About these data: all values are estimated by a machine-learned model of the named method and are neither calculated nor measured. Some random noise has been added.

Property: best-site segregation energy; system: the a-Ga2O3/Si(001) heterointerface hosting the Fe_i defect (remark: an idealized interface; a learned potential made the glass); estimated r2SCAN value: about 0.15 eV.
In this work, the segregation energy (energy change on moving the dopant from inside the semiconductor to its most stable interface site) for the Pt_i defect at the interface of Ag3Sb on Si(111) (remark: an idealized interface) at the estimated r2SCAN level is about -1.1 eV.
In the case of In on the Si sublattice placed at the Cr3Ga-on-Si(110) interface (remark: an idealized interface), the segregation energy (final minus initial energy as the dopant leaves the semiconductor interior for the best interface site) from estimated r2SCAN is about -1.1 eV.
Modelling Cl at an interstitial site at the interface that Ge(110) forms with NiSi2 (remark: an idealized interface) with estimated r2SCAN, one finds that the segregation energy (minimum dopant energy over interface sites minus its energy within the semiconductor) is -1.66 eV.
The estimated r2SCAN data give the segregation energy (best interface site versus semiconductor bulk, negative values favour pile-up) for Sb substituting for Ge at the junction of Co (hcp) and Ge(110) (remark: an idealized interface) as about -1.53 eV.
The minimum segregation energy (interface minus semiconductor interior, at the most favourable site) for the a-Ga0.9Al0.1O1.5/Si(001) heterointerface hosting the Bi-on-Si substitution (remark: an idealized interface; a learned potential made the glass), according to estimated r2SCAN, is -0.5 eV.
The predicted interface segregation energy (referenced to the dopant inside the semiconductor, negative if the best interface site attracts it) for an extra vanadium atom between lattice sites at an interface site in the ZrC/Si(110) stack (remark: an idealized interface), using estimated r2SCAN, is -1.8 eV.
Q: What is the estimated r2SCAN solute segregation energy (energy with the dopant at its preferred interface site less that with it in the semiconductor) for an interface between Mo and Si(001) containing an interstitial Na atom (remark: an idealized interface)? A: -1.3 eV.
The estimated r2SCAN value of the interface segregation energy for one S atom in an interstitial position at the junction of alpha-FeSi2 and Si(001) (remark: an idealized interface) is about -2.5 eV.
Using estimated r2SCAN, we find that the best-site segregation energy for an interstitial F atom at the Ge(001) face beneath a layer of YSb (remark: an idealized interface) is -3.33 eV.
If estimated r2SCAN is used for an interface between Lu (hcp) and Si(001) containing Li at an interstitial site (remark: an idealized interface), the resulting interfacial dopant segregation energy is -0.8 eV.
For the Zn interstitial at the Ti3Sb/Si(001) interface (remark: an idealized interface), the estimated r2SCAN bulk-to-interface transfer energy (dopant energy at the best interface site minus that in the semiconductor) is -1.2 eV.
